Output of a DFT surrogate for possibly hypothetical materials (not first-principles results)

formula  theory  result
film of Ba2ZnSb2(010) [Ibam] on Si3N4(10-10) [P31c]  ML-r2SCAN+rVV10 with HSE06 band edges  E_v(Ba2ZnSb2) - E_v(Si3N4) 2.39 eV
film of ZnSiN2(010) [Pna21] on ZrO2(001) [P42/nmc]  ML-r2SCAN+rVV10 with HSE06 band edges  E_v(ZnSiN2) - E_v(ZrO2) 1.57 eV
film of LaOCl(001) [P4/nmm] on ScAuSn(110) [F-43m]  ML-r2SCAN+rVV10 with HSE06 band edges  E_v(LaOCl) - E_v(ScAuSn) -4.38 eV
film of NbFeSb(100) [F-43m] on Ba2SnO4(001) [I4/mmm]  ML-r2SCAN+rVV10 with HSE06 band edges  E_v(NbFeSb) - E_v(Ba2SnO4) 2.79 eV